Compound & Symmetry & System & Method & γ$_{surf}$ [J/m^2] \\
\hline
Sc8Tl4BiPd4 & Pmmm & (361) surface & ML-r2SCAN+rVV10 & 1.28 \\